ML estimates for known or invented materials (not simulated directly).

ML-DFT-r2SCAN gives trigonal YNb26C27 (P-3m1) a volume of 11 A^3/atom.